At the ML-r²SCAN+rVV10 level, K3Ag2Br7 (I4/mmm) shows an estimated Eg of 0.00 eV.
At the ML-DFT (r2SCAN) level, the neutral point defect Vac_N in Zr26N27 (Fm-3m) (nitrogen-rich environment) shows an energy of formation of 2.20 eV.
At the ML-r²SCAN+rVV10 level, Sn–Ge–Te glass (8 at.% Sn, 22 at.% Ge and 70 at.% Te) (remark: a learned potential made the glass) shows a mass density of 5.59 g cm⁻³.
At the ML-DFT (r2SCAN) level, Ti2ZnC (P63/mmc) shows a bulk resistivity at room temperature of 30.4 μΩ·cm.